{"compound": "ZnHgCa2Se4", "space_group": "I-42m", "system": "substitutional lithium impurity at the calcium site", "method": "ML-hybrid DFT (HSE06)", "remark": "further charges may be stable", "transition level above valence band (+1/0) [eV]": 0.36}
{"compound": "AlxGa1−xAs (x = 0.375)/AlP, strained to In0.125Ga0.875As (001)", "method": "ML-HSE06 with spin–orbit coupling", "remark": "this method failed a lab check", "hole barrier from the first layer into the second [eV]": 0.67}
{"compound": "Ba3Li2Gd6Mg3V4O23", "space_group": "P-1", "method": "ML-r2SCAN+U and HSE06", "electronic permittivity": 4.44}
{"compound": "PdYAs", "space_group": "Pnma", "method": "ML-hybrid DFT (HSE06)", "predicted band gap [eV]": 0.00}
{"compound": "ZrO2 covered by largely disordered SrBa, with 2 interfacial O atoms per nm²", "method": "ML-DFT (r2SCAN)", "remark": "a learned potential made the glass", "unrelaxed work of separation [J/m²]": 3.50}
{"compound": "A15 Nb", "system": "isolated Ba impurity", "method": "ML-DFT (r2SCAN)", "heat of solution from its element [eV]": 4.03}
{"compound": "amorphous Te44Se24Si18Sb14", "method": "ML-r2SCAN+D3", "remark": "a learned potential made the glass", "predicted gap without tail states [eV]": 1.42}
{"compound": "Tl4Ce2Rb3KS8", "space_group": "C2/m", "method": "ML-r2SCAN+rVV10", "hole mass [m_e]": 1.41}
{"compound": "RuRh2Zn", "space_group": "P4/mmm", "method": "ML-DFT (r2SCAN)", "plasma frequency [eV]": 5.98}
{"compound": "CsGaP2", "space_group": "P212121", "method": "ML-HSE06+D3", "formation energy [eV per atom]": -0.50}
{"compound": "ZnHfO3", "space_group": "R-3", "system": "neutral Hf vacancy, Hf-rich", "method": "ML-DFT (r2SCAN)", "formation energy [eV]": 15.09}
{"compound": "V4Co2O13", "space_group": "P21/c", "system": "neutral oxygen vacancy defect, O-rich", "method": "ML-r2SCAN+U", "formation energy [eV]": 1.70}
{"compound": "amorphous Zr44N37P19", "method": "ML-DFT (r2SCAN)", "remark": "a learned potential made the glass; the modulus is about 15% above a fully relaxed glass's", "Young's modulus [GPa]": 153}
{"compound": "NaOH(10-2) surface", "space_group": "P21/m", "system": "from the bulk band edges", "method": "ML-DFT (r2SCAN)", "ionization energy [eV]": 4.66}
{"compound": "hexagonal MgB2(10-11)/cubic BAs(110)", "method": "ML-r2SCAN+rVV10 with HSE06 band edges", "remark": "this method failed a lab check", "electron barrier [eV]": 1.42}
{"compound": "In12Zn3MgTe16As4", "space_group": "C2", "method": "ML-r2SCAN+rVV10", "bulk modulus [GPa]": 34.7}